Within ML-r2SCAN, the (010) surface of monoclinic NaInMo2Se8 [P2/c, no. 13] (from the bulk band edges) is found to have an ionization energy of 5.3 eV.
The (021) surface of monoclinic LiAuCl4 (lithium tetrachloroaurate) [C2/c, no. 15] (from the bulk band edges) was studied in ML-HSE06, where its ionization energy equals 8.6 eV.
The (011) surface of monoclinic Tl2BaP4O12 [P21/c, no. 14] (from the bulk band edges) was studied in ML-HSE06, where its ionization energy equals 7.1 eV.
The (110) surface of triclinic Rb3TaAg3AsS7 [P-1, no. 2] (from the bulk band edges) was studied in ML-HSE06, where its ionization energy equals 4.9 eV.
The (010) surface of monoclinic LiSr2Ge2N3 [C2/c, no. 15] (from the bulk band edges) was studied in ML-r2SCAN, where its ionization energy equals 2.9 eV.
The (10-10) surface of hexagonal ZnS (zinc sulfide) [P63mc, no. 186] (from the bulk band edges) was studied in ML-r2SCAN, where its ionization energy equals 6.4 eV.
Within ML-r2SCAN, the (100) surface of tetragonal Ra3GeO5 [P4/ncc, no. 130] (from the bulk band edges) is found to have an ionization energy of 2.8 eV.
The (110) surface of monoclinic Li4CrCo2AsO8 [C2, no. 5] (from the bulk band edges) was studied in ML-HSE06, where its ionization energy equals 5.3 eV.
The (01-14) surface of trigonal InNbO4 (indium niobate) [P-3m1, no. 164] (from the bulk band edges) was studied in ML-HSE06, where its ionization energy equals 8.7 eV.
Within ML-r²SCAN+U, the (100) surface of monoclinic Sr2ZnF6 [P21/c, no. 14] (from the bulk band edges) is found to have an ionization energy of 7.6 eV.
Within ML-HSE06, the (110) surface of MgGeP2 [I-42d] (from the bulk band edges) is found to have an ionization energy of 5.7 eV.
The (10-14) surface of hexagonal AlVN2 [P63/mmc, no. 194] (from the bulk band edges) was studied in ML-r2SCAN, where its ionization energy equals 3.9 eV.
Within ML-HSE06, the (001) surface of triclinic ZnMg2(BO3)2 [P-1, no. 2] (from the bulk band edges) is found to have an ionization energy of 7.4 eV.
The (010) surface of orthorhombic Li3Mg2FeO6 [Cmc21, no. 36] (from the bulk band edges) was studied in ML-HSE06, where its ionization energy equals 6.4 eV.
The (01-15) surface of rhombohedral KBe2(BO3)F2 (KBBF) [R32, no. 155] (from the bulk band edges) was studied in ML-r2SCAN, where its ionization energy equals 7.9 eV.
The (010) surface of orthorhombic MgSiN2 (magnesium silicon nitride) [Pna21, no. 33] (from the bulk band edges) was studied in ML-r2SCAN, where its ionization energy equals 5.8 eV.
The (101) surface of orthorhombic Ba4MgHf3O11 [Pmmm, no. 47] (from the bulk band edges) was studied in ML-r2SCAN, where its ionization energy equals 4.8 eV.
Within ML-r2SCAN, the (201) surface of tetragonal Cu2Zn2O3 [P42/nmc, no. 137] (from the bulk band edges) is found to have an ionization energy of 4.9 eV.
The (10-2) surface of jarandolite CaB3O4(OH)3 (from the bulk band edges) was studied in ML-HSE06, where its ionization energy equals 8.0 eV.
Within ML-HSE06, the (001) surface of α-cristobalite gallium phosphate (from the bulk band edges) is found to have an ionization energy of 9.8 eV.
The (101) surface of tetragonal Ca2NiWO6 [I4/m, no. 87] (from the bulk band edges) was studied in ML-r²SCAN+U, where its ionization energy equals 5.2 eV.
Within ML-HSE06, the (0001) surface of Gd2CBr2 [P-3m1] (from the bulk band edges) is found to have an ionization energy of 6.1 eV.
Within ML-r²SCAN+U, the (111) surface of orthorhombic Na5CoF8 [Cmmm, no. 65] (from the bulk band edges) is found to have an ionization energy of 6.6 eV.
Within ML-r2SCAN, the (011) surface of monoclinic Ba2Y12ScAl7O32 [P21/c, no. 14] (from the bulk band edges) is found to have an ionization energy of 5.9 eV.
The (10-1) surface of triclinic Ca2Mg2Zn2SbAsO10 [P-1, no. 2] (from the bulk band edges) was studied in ML-HSE06, where its ionization energy equals 6.0 eV.
Within ML-HSE06, the (012) surface of orthorhombic BeSiN2 (beryllium silicon nitride) [P212121, no. 19] (from the bulk band edges) is found to have an ionization energy of 7.8 eV.
Within ML-HSE06, the (100) surface of MgCd3S4 [P-43m] (from the bulk band edges) is found to have an ionization energy of 6.4 eV.
The (105) surface of tetragonal Li2PbTa2O7 [I4/mmm, no. 139] (from the bulk band edges) was studied in ML-HSE06, where its ionization energy equals 6.8 eV.
The (11-1) surface of monoclinic Li2MoO3 (lithium molybdate(IV)) [C2/m, no. 12] (from the bulk band edges) was studied in ML-HSE06, where its ionization energy equals 4.1 eV.
Within ML-HSE06, the (010) surface of monoclinic Na2VO(P2O7) [P21/c, no. 14] (from the bulk band edges) is found to have an ionization energy of 7.0 eV.
Within ML-r2SCAN, the (0001) surface of rhombohedral NaNO3 (sodium nitrate) [R-3c, no. 167] (from the bulk band edges) is found to have an ionization energy of 6.3 eV.
The (100) surface of orthorhombic GeO2 (germanium dioxide) [Fdd2, no. 43] (from the bulk band edges) was studied in ML-r²SCAN+rVV10, where its ionization energy equals 9.3 eV.